A machine-learned model estimated all of the following values to approximate the stated functional; they are not calculations or measurements. Some random noise has been added.

According to ML-predicted HSE06, the pairing energy (neutral defects, positive = bound) for Cu_Ge–Sn_Ge in α-Ge equals 0.0 eV.
With ML-predicted HSE06, the total binding energy (neutral cluster relative to all its separate neutral parts, positive if bound) for a monovacancy with one Bi and three Se substituted in its first shell in Si is 10.0 eV.
Based on ML-predicted HSE06, the total neutral-cluster binding energy for a vacancy whose nearest neighbours include one Zn and one P in elemental silicon-I is estimated at about 3.6 eV.
Density functional theory with ML-predicted HSE06 puts the total association energy (energy released when the vacancy and all dopants come together, all species neutral) for a complex of one vacancy and one Sn and one Be on adjoining lattice sites in diamond-cubic germanium (Fd$\bar{3}$m, #227) at 0.87 eV.
The value we adopt for the ML-predicted HSE06 incremental binding energy (separate cluster and interstitial minus the combined complex, all neutral) of diamond-cubic Ge (Fd-3m) containing an interstitial Al atom attached to a vacancy whose nearest neighbours include two Bi is 3.7 eV.
Within ML-predicted HSE06, the binding energy for neutral defects (positive means attraction) for interstitial O next to interstitial S in diamond-cubic Ge (Fd-3m) comes to 0.7 eV.
At the ML-predicted HSE06 level, the trap binding energy (last interstitial only, all species neutral, positive if trapped) for the dopant-decorated vacancy P2V in diamond-cubic germanium (Fd-3m) with interstitial Ni attached is about 3.5 eV.
Our ML-predicted HSE06 estimate of the attachment energy (one extra neutral interstitial joining a neutral cluster, positive if bound) for Al at an interstitial site bound to a single Se4V defect in diamond-cubic germanium is 1.8 eV.
